Output of a DFT surrogate for known or invented materials (not calculations)

crystal	space group	functional	ω_p,min [eV]
BaLa₂Sb₂	P4/mbm	ML-r2SCAN+rVV10	1.5